## AuVS2 (P63/mmc), (10-10) surface
ML-r2SCAN results
ionisation energy: 5.2 eV

## (100)-oriented BeHgSi2As4 surface (I-4, tetragonal)
ML-r2SCAN results
ionisation energy: 5.1 eV

## (100)-oriented HfO(NO3)2 surface (I-4, tetragonal)
ML-r2SCAN+rVV10 results
ionisation energy: 8.6 eV

## (010)-oriented Ge3N4 surface (Pmn2_1, orthorhombic)
ML-r2SCAN results
ionisation energy: 6.2 eV

## (100)-oriented InCu2O4 surface (P4/mnc, tetragonal)
ML-r2SCAN+rVV10 results
ionisation energy: 6.3 eV

## MgIn2O4 (Pnma), (410) surface
ML-r2SCAN results
ionisation energy: 6.3 eV

## (001)-oriented LaOI surface (P4/nmm, tetragonal)
ML-r2SCAN results
ionisation energy: 6.9 eV

## (100)-oriented K2CdGeTe4 surface (I-42m, tetragonal)
ML-r2SCAN+rVV10 results
ionisation energy: 5.5 eV

## (10-10)-oriented Li2Se2 surface (P6_3/mmc, hexagonal)
ML-r2SCAN+rVV10 results
ionisation energy: 4.3 eV

## (01-11)-oriented BaSr2O3 surface (P-3m1, trigonal)
ML-r2SCAN+rVV10 results
ionisation energy: 3.5 eV

## (010)-oriented Al3Ga3Mo3AsS12 surface (P2/c, monoclinic)
ML-r2SCAN results
ionisation energy: 5.3 eV

## (001)-oriented ordered Tl2Te2.25S0.75 surface (P4bm, tetragonal)
ML-r2SCAN+rVV10 results
ionisation energy: 4.7 eV